Estimates, from a fitted model

compound | ML-estimated fundamental band gap [eV]
CdCu2TeO6, 2.4
Ag₃BAs₂, 0.77
S₀.₉₁Se₀.₀₉, 2.4
KGeCl₃ (potassium germanium chloride), 3.9
Li₅Al₀.₇Ga₀.₃Se₄, 3.4
Cd3Bi2(OI4)2, 2.2
Nd₈H₂O₁₁, 3.9
Na₂BiCl₅, 3.3
LiLaSe₂, 2.6
Ba₁.₈₁₂H₂.₆₁₈Br₀.₈I₀.₂, 3.1
La₀.₂Ba₀.₈Pd₃S₄, 0.73
Cs2EuPS4, 2.3
Li₂BeGeSe₄, 2.5
Te1.89MoSe0.11, 0.9
RhBr₃ (rhodium(III) bromide), 1.5
MgCrBi, 0.03
Ba₄Al₅TlS₁₂, 3.6
WFeSeHO₇, 2.5
SnS₁.₄₁Se₀.₅₉, 1.8
Zn₀.₁₄Cd₀.₈₆S, 2.5
Cs2VCuS4, 1.8
Mn₅C₂N₆, 2.8
Sc2S3-type lutetium(III) selenide, 2.4
Ba₂Sn₀.₈₅Ge₀.₁₅, 0.50
Cs1.84K0.16HgSe2, 2.7
Tb(LiS₂)₃, 2.3
Ca₁.₉₆Tm₀.₀₄Si, 1.3
Ar₀.₉₈Hf₀.₀₂, 12.5
Zn₂SbN₂.₉₂S₀.₀₈, 1.8
Be₃N₅SbSi, 4.2
Zn₃Cu₆Ge₄Se₁₄, 1.3
K₀.₉Cs₀.₁I, 5.8